According to ML-r2SCAN+rVV10, LaBiAs2 in P4/mmm has a C12 of 57 GPa.
At the ML-r2SCAN meta-GGA level, Zn$_7$Ti$_{16}$MgEr$_2$ in P4/mmm, no. 123 shows a C12 of 44 GPa.
At the ML-r2SCAN+rVV10 level, Al$_9$BaTe$_{10}$Se$_4$ in R32, no. 155 shows a C12 of 15 GPa.
According to ML-r2SCAN meta-GGA, IrAuSr$_2$Si$_2$ in Fmmm, no. 69 has a C12 of 43 GPa.
At the ML-r2SCAN meta-GGA level, InMg$_2$La$_8$ in C2/m, no. 12 shows a C12 of 22 GPa.
At the ML-r2SCAN meta-GGA level, Sn$_4$Ni$_7$In$_9$Hf$_9$ in P6$_3$mc, no. 186 shows a C12 of 79 GPa.
According to ML-r2SCAN+U, Mg2NiMnO4 in P4/mmm has a C12 of 109 GPa.
At the ML-r2SCAN+rVV10 level, AgCsTeS$_3$ in P2$_1$/c, no. 14 shows a C12 of 13 GPa.
According to ML-r2SCAN+rVV10, C$_4$H$_4$O$_4$Pb in C2/c, no. 15 has a C12 of 19 GPa.
At the ML-r2SCAN meta-GGA level, SnRhLa in I4/mmm, no. 139 shows a C12 of 64 GPa.
At the ML-r2SCAN meta-GGA level, Y$_2$Cu$_4$GeNi$_3$ in P$\bar{4}$m2, no. 115 shows a C12 of 91 GPa.
According to ML-r2SCAN meta-GGA, Al$_5$Zn$_2$Ca in Immm, no. 71 has a C12 of 49 GPa.
According to ML-r2SCAN meta-GGA, La8MnCd2Ga5Co2 in C2 has a C12 of 37 GPa.
According to ML-r2SCAN meta-GGA, Rh$_3$Ga$_5$ZnTi$_6$La$_3$ in Cmmm, no. 65 has a C12 of 71 GPa.
According to ML-r2SCAN+U, CoLa$_2$Ba$_2$Te$_2$O$_{12}$ in R$\bar{3}$, no. 148 has a C12 of 87 GPa.
According to ML-r2SCAN meta-GGA, AlIr$_3$Mg$_2$Y$_3$ in Pmmm, no. 47 has a C12 of 86 GPa.